Estimated by a model fitted to DFT

With ML-r2SCAN+rVV10, we obtain for V(110) on WB(112) (α-MoB structure) (remark: this method has passed no lab check, and failed one on pairs that react) an ideal work of separation of 5.5 J/m^2.
With ML-r2SCAN+rVV10, we obtain for the hexagonal AuSn(10-11)/trigonal Li2CeN2(0001) interface (remark: this method failed a lab check: work of separation) an ideal work of separation of 1 J/m^2.
Calculations on the cubic ruthenium ditelluride (100)/cubic yttrium platinum antimonide (100) interface with ML-r2SCAN+rVV10 yield an ideal work of separation of 1.4 J/m^2.
With ML-r2SCAN+rVV10, we obtain for the cubic YZn(110)/orthorhombic aluminum tetraoxycarbide (110) interface (remark: this method failed a lab check: work of separation) an ideal work of separation of 1.6 J/m^2.
Calculations on Fm-3m LiF(100) on Fd-3m Mg2GeO4(110) with ML-r2SCAN+rVV10 yield an ideal work of separation of 0.6 J/m^2.
Calculations on the tetragonal tantalum arsenide (001)/hexagonal Nb3S4(11-20) interface with ML-r2SCAN+rVV10 yield an ideal work of separation of 2.8 J/m^2.
Calculations on the cubic lead(100)/cubic cesium(100) interface with ML-r2SCAN+rVV10 yield an ideal work of separation of 0.5 J/m^2.
With ML-r2SCAN+rVV10, we obtain for Fe(110) on ScPO4(100) (zircon structure) (remark: this method failed a lab check: a work of adhesion's change between two substrates) an ideal work of separation of 1 J/m^2.
With ML-r2SCAN+rVV10, we obtain for the orthorhombic bismuth metasilicate (110)/orthorhombic Bi2GeO5(100) interface an ideal work of separation of 0.8 J/m^2.
With ML-r2SCAN+rVV10, we obtain for the cubic niobium monoxide (100)/cubic thorium(111) interface an ideal work of separation of 3 J/m^2.
With ML-r2SCAN+rVV10, we obtain for the cubic Ba3SnO(100)/cubic LaCd(110) interface an ideal work of separation of 1.3 J/m^2.
Calculations on the gallium selenide (0001) [P-6m2]/tetragonal selenium dioxide (100) interface with ML-r2SCAN+rVV10 yield an ideal work of separation of 0.2 J/m^2.
With ML-r2SCAN+rVV10, we obtain for the cubic Mo3Al2C(100)/tetragonal barium ditelluride (112) interface (remark: this method failed a lab check: work of separation) an ideal work of separation of 1.6 J/m^2.
Calculations on the tetragonal trinickel phosphide (100)/tetragonal Cu2CdSnTe4(001) interface with ML-r2SCAN+rVV10 (remark: this method failed a lab check: work of separation) yield an ideal work of separation of 1.6 J/m^2.
With ML-r2SCAN+rVV10, we obtain for the hexagonal dysprosium(10-10)/orthorhombic cesium sulfide (100) interface (remark: this method failed a lab check: work of separation) an ideal work of separation of 0.7 J/m^2.
With ML-r2SCAN+rVV10, we obtain for the cubic SrMg(100)/tetragonal NbRu(110) interface an ideal work of separation of 2.7 J/m^2.